# Neural-network predictions for known or invented materials (not first-principles results)

Q: What does ML-r²SCAN+rVV10 give for Ru₅Si₃(010)/Zn₂SnO₄(010) [spinel (110)], lattice match 2 (remark: this method failed a lab check)?
A: The ideal work of separation (W_sep) is 2.75 J m-2.

Task: estimate the ML-r²SCAN+rVV10 result for cubic CdSe(111)A/hexagonal BN(0001) (remark: this method failed a lab check).
Answer: ideal work of separation (W_sep) 0.31 J m-2

Q: What does ML-r²SCAN+rVV10 give for Fd-3m La2Sn2O7(100) on Fd-3m Ge(100), fit 2 (remark: this method failed a lab check)?
A: The ideal work of separation (W_sep) is 1.87 J m-2.

Q: What does ML-r²SCAN+rVV10 give for AuI(001)/TiO₂(100) [P4₂/mnm], lattice match 2 (remark: this method failed a lab check)?
A: The ideal work of separation (W_sep) is 0.18 J m-2.

Task: estimate the ML-r²SCAN+rVV10 result for P21/m PbTi3O7(100) on Fm-3m NaCl(110), fit 2 (remark: this method failed a lab check).
Answer: ideal work of separation (W_sep) 0.57 J m-2

Q: What does ML-r²SCAN+rVV10 give for BaAgSb(0001)/BaCl₂(001) (remark: this method failed a lab check)?
A: The ideal work of separation (W_sep) is 0.65 J m-2.

Task: estimate the ML-r²SCAN+rVV10 result for CaSe(100)/GeSb₂Te₄(0001) (remark: this method failed a lab check).
Answer: ideal work of separation (W_sep) 0.32 J m-2

Q: What does ML-r²SCAN+rVV10 give for R-3m KLaO2(10-14) on Fm-3m Cu(111) (remark: this method failed a lab check)?
A: The ideal work of separation (W_sep) is 0.99 J m-2.

Task: estimate the ML-r²SCAN+rVV10 result for Fm-3m KI(110) on I-42d CuGaS2(101) (remark: this method failed a lab check).
Answer: ideal work of separation (W_sep) 0.41 J m-2

Task: estimate the ML-r²SCAN+rVV10 result for hexagonal CdSe(101̄0)/Mo₂N(100) (remark: this method failed a lab check).
Answer: ideal work of separation (W_sep) 1.48 J m-2

Task: estimate the ML-r²SCAN+rVV10 result for P63/mmc Hf(0001) on Pm-3m BaSnO3(110) (remark: this method failed a lab check).
Answer: ideal work of separation (W_sep) 4.28 J m-2

Q: What does ML-r²SCAN+rVV10 give for P63/mmc Al5C3N(0001) on P-3m1 Sm2O2Se(01-11) (remark: this method failed a lab check)?
A: The ideal work of separation (W_sep) is 0.90 J m-2.

Q: What does ML-r²SCAN+rVV10 give for Mg(101̄1)/MgTe₂O₅(001) (remark: this method failed a lab check)?
A: The ideal work of separation (W_sep) is 2.78 J m-2.

Q: What does ML-r²SCAN+rVV10 give for PtS(101)/Si(100) (remark: this method failed a lab check)?
A: The ideal work of separation (W_sep) is 2.10 J m-2.

Q: What does ML-r²SCAN+rVV10 give for PrHg(111)/Mg₄Ta₂O₉(0001) (remark: this method failed a lab check)?
A: The ideal work of separation (W_sep) is 1.73 J m-2.

Q: What does ML-r²SCAN+rVV10 give for CuInSe₂(101)/hexagonal BN(0001) (remark: this method failed a lab check)?
A: The ideal work of separation (W_sep) is 0.23 J m-2.

Q: What does ML-r²SCAN+rVV10 give for R-3m LiPb(11-20) on Pm-3m SrHg(111) (remark: this method failed a lab check)?
A: The ideal work of separation (W_sep) is 1.16 J m-2.

Task: estimate the ML-r²SCAN+rVV10 result for Fm-3m La(111) on Pnma Sr2Si(001) (remark: this method failed a lab check).
Answer: ideal work of separation (W_sep) 1.19 J m-2

Q: What does ML-r²SCAN+rVV10 give for NdSF(001)/Ge(100), lattice match 2 (remark: this method failed a lab check)?
A: The ideal work of separation (W_sep) is 0.90 J m-2.

Task: estimate the ML-r²SCAN+rVV10 result for TiSi₂(010) [Fddd]/AlP(110) (remark: this method failed a lab check).
Answer: ideal work of separation (W_sep) 1.62 J m-2

Q: What does ML-r²SCAN+rVV10 give for cubic CuI(100)/Gd₃NbO₇(010) (remark: this method failed a lab check)?
A: The ideal work of separation (W_sep) is 0.74 J m-2.

Q: What does ML-r²SCAN+rVV10 give for LaCd(110)/triclinic HfZrO₄(101) [baddeleyite (-101)] (remark: this method failed a lab check)?
A: The ideal work of separation (W_sep) is 1.72 J m-2.

Q: What does ML-r²SCAN+rVV10 give for P-1 CaGe2O5(10-1) on F-43m BAs(110) (remark: this method failed a lab check)?
A: The ideal work of separation (W_sep) is 1.52 J m-2.

Q: What does ML-r²SCAN+rVV10 give for ThNi₂(101̄1)/Y₂Si₂O₇(010) (remark: this method failed a lab check)?
A: The ideal work of separation (W_sep) is 1.63 J m-2.

Task: estimate the ML-r²SCAN+rVV10 result for TiN(100)/NbC(100), lattice match 2 (remark: this method failed a lab check).
Answer: ideal work of separation (W_sep) 1.97 J m-2

Q: What does ML-r²SCAN+rVV10 give for Pnma BaCl2(001) on P4/mmm CoPt(100) (remark: this method failed a lab check)?
A: The ideal work of separation (W_sep) is 0.97 J m-2.

Q: What does ML-r²SCAN+rVV10 give for RuO₂(110)/AgInTe₂(001) (remark: this method failed a lab check)?
A: The ideal work of separation (W_sep) is 1.11 J m-2.

Task: estimate the ML-r²SCAN+rVV10 result for WSe₂(0001)/TaON(100) (remark: this method failed a lab check).
Answer: ideal work of separation (W_sep) 0.34 J m-2

Task: estimate the ML-r²SCAN+rVV10 result for I4/mcm Zr2Ni(101) on Pmn21 Cu2MgSiS4(010) (remark: this method failed a lab check).
Answer: ideal work of separation (W_sep) 2.13 J m-2

Q: What does ML-r²SCAN+rVV10 give for P63/mmc V2AlC(0001) on F-43m GaSb(111)A (remark: this method failed a lab check)?
A: The ideal work of separation (W_sep) is 3.01 J m-2.

Q: What does ML-r²SCAN+rVV10 give for NdB₆(111)/ZrTe(101̄0), lattice match 2 (remark: this method failed a lab check)?
A: The ideal work of separation (W_sep) is 0.59 J m-2.

Task: estimate the ML-r²SCAN+rVV10 result for Al(111)/CdTe(110) (remark: this method failed a lab check).
Answer: ideal work of separation (W_sep) 0.53 J m-2